ML-DFT (r2SCAN) predicts that La8Pt7 in P4212, no. 90 has a shear modulus of 19.6 GPa.